HfV₂Si₂O₉ in Cm, no. 8 / ML-r²SCAN+U+rVV10 / E_f -3.00 eV per atom
IrSn₄CoHf₁₂ in P-62m, no. 189 / ML-r²SCAN / E_f -0.48 eV per atom
SrMgGa4 in P6/mmm / ML-r²SCAN / E_f -0.34 eV per atom
Ta₃H₅C₇O in P2₁/c, no. 14 / ML-r²SCAN+rVV10 / E_f -0.40 eV per atom
In₅Ag₄Ge₂Pd₂Se₁₆ in C2, no. 5 / ML-r²SCAN+rVV10 / E_f -0.39 eV per atom
In₃Ge₂ in P-3, no. 147 / ML-r²SCAN / E_f 0.06 eV per atom
Sc₆Si₂BiSe₃ in C2/m, no. 12 / ML-r²SCAN / E_f -1.33 eV per atom
Hf4In3CuSi8 in P4/nmm / ML-r²SCAN / E_f -0.36 eV per atom
GaNiSc in Imma, no. 74 / ML-r²SCAN / E_f -0.62 eV per atom
Zn₂Co₃B₂ in Cmmm, no. 65 / ML-r²SCAN / E_f -0.11 eV per atom
ThPt₂Se₄ in I4₁/a, no. 88 / ML-r²SCAN / E_f -1.06 eV per atom
Pt₂Sc₇Te₂ in Imm2, no. 44 / ML-r²SCAN / E_f -1.07 eV per atom